Estimated by a model fitted to DFT

Fm-3m LaS(100) deposited on I-42m Ag2BaGeS4(110) by ML-predicted r2SCAN+rVV10 (remark: this method failed a lab check: work of separation) => separation work 1 J/m²
C2/m Sr2Ru3O10(10-1) deposited on I4/mcm W2B(001) by ML-predicted r2SCAN+rVV10 => separation work 5.79 J/m²
I4/mmm Ba2ZrS4(001) on F-43m ZnSe(100) by ML-predicted r2SCAN+rVV10 => separation work 0.65 J/m²
Pm-3m LiTl(110) on Fm-3m CaF2(111) by ML-predicted r2SCAN+rVV10 (remark: this method failed a lab check: work of separation) => separation work 0.61 J/m²
Pa-3 PdSb2(111) deposited on P6/mmm MgB2(0001) by ML-predicted r2SCAN+rVV10 => separation work 2.6 J/m²
Fm-3m Pd(100) deposited on Im-3m Fe(100) by ML-predicted r2SCAN+rVV10 => separation work 4.88 J/m²
P4/mcc NbTe4(110) deposited on F-43m LiZnN(110) by ML-predicted r2SCAN+rVV10 (remark: this method failed a lab check: work of separation) => separation work 0.72 J/m²
R-3c Ni3C(10-14) deposited on Cc Ga2Se3(010) by ML-predicted r2SCAN+rVV10 (remark: this method failed a lab check: work of separation) => separation work 2.15 J/m²
Fm-3m NbC(100) deposited on Fm-3m Pb(100) by ML-predicted r2SCAN+rVV10 => separation work 0.94 J/m²
Ti-terminated Ti2AlC(0001) covered by Sr(111) by ML-predicted r2SCAN+rVV10 (remark: this method has passed no lab check, and failed one on pairs that react) => ideal work of separation (W_sep) 1.91 J/m²
Fm-3m LaMg3(110) deposited on Cmc21 Ge2ON2(110) by ML-predicted r2SCAN+rVV10 (remark: this method failed a lab check: work of separation) => separation work 2.85 J/m²
P42/n Hf3Ge(100) deposited on Cmcm Pd3S(001) by ML-predicted r2SCAN+rVV10 => separation work 4.32 J/m²
P63/mmc Nd(0001) deposited on I41md NbP(101) by ML-predicted r2SCAN+rVV10 => separation work 3.42 J/m²
I4/mmm ZrH2(101) deposited on R-3m CaCN2(01-12) by ML-predicted r2SCAN+rVV10 (remark: this method failed a lab check: work of separation) => separation work 0.96 J/m²
P6/mmm YGa2(10-11) deposited on Fd-3m Ge(110) by ML-predicted r2SCAN+rVV10 (remark: this method failed a lab check: work of separation) => separation work 2.05 J/m²
Pm-3m Ti3AlC(100) deposited on Fm-3m LiF(100) by ML-predicted r2SCAN+rVV10 (remark: this method failed a lab check: work of separation) => separation work 1.11 J/m²
Cmcm TaB(001) deposited on P63/mmc MoTe2(0001) by ML-predicted r2SCAN+rVV10 (remark: this method failed a lab check: work of separation) => separation work 1.24 J/m²
Pmmn Cu3Ge(001) on Fm-3m HfN(100) by ML-predicted r2SCAN+rVV10 => separation work 2.17 J/m²
I4/mmm Pt2Si(101) on Cmcm Gd3NbO7(010) by ML-predicted r2SCAN+rVV10 (remark: this method failed a lab check: work of separation) => separation work 1.1 J/m²
Fm-3m Na2O(111) deposited on Fm-3m SrTe(100) by ML-predicted r2SCAN+rVV10 => separation work 0.33 J/m²
Pm-3m LiTl(100) deposited on I41/amd Mo2N(001) by ML-predicted r2SCAN+rVV10 => separation work 1.83 J/m²
Mo2C(110) covered by Pb(111) by ML-predicted r2SCAN+rVV10 (remark: this method has passed no lab check, and failed one on pairs that react) => ideal work of separation (W_sep) 2.35 J/m²
Fm-3m PtSn2(111) deposited on Fm-3m VN(100) by ML-predicted r2SCAN+rVV10 => separation work 0.91 J/m²
LaAlO3(10−10) covered by Sn(100) by ML-predicted r2SCAN+rVV10 (remark: this method failed a lab check: a work of adhesion's change between two substrates) => ideal work of separation (W_sep) 0.69 J/m²
P63/mmc Re(10-10) on P4/mcc NbTe4(111) by ML-predicted r2SCAN+rVV10 => separation work 2.8 J/m²
Fm-3m AcH2(110) deposited on P-3m1 BaMg2P2(0001) by ML-predicted r2SCAN+rVV10 (remark: this method failed a lab check: work of separation) => separation work 0.97 J/m²
Pm-3m HfRu(110) deposited on Pnma YScO3(001) by ML-predicted r2SCAN+rVV10 (remark: this method failed a lab check: work of separation) => separation work 2.65 J/m²
I4/mcm W2B(101) deposited on Pm-3m NdCd(110) by ML-predicted r2SCAN+rVV10 => separation work 3.3 J/m²
Fd-3m PrMg2(111) deposited on Pmmn Cu3Sn(100) by ML-predicted r2SCAN+rVV10 => separation work 2.13 J/m²
Fm-3m LaTe(100) on P63/mmc Hf(0001) by ML-predicted r2SCAN+rVV10 => separation work 1.82 J/m²
P21/m TaSe3(001) deposited on P63/mmc NiAs(10-11) by ML-predicted r2SCAN+rVV10 => separation work 1.09 J/m²
Pnma PdSi(111) deposited on Cmce Ga(111) by ML-predicted r2SCAN+rVV10 => separation work 2.07 J/m²